Crystal  Functional  Remark  Formation energy [eV/atom]
melt-quenched amorphous HfO₂-SiO₂ (molar ratio 95:5)  ML-r²SCAN+rVV10  a learned potential made the glass  -3.70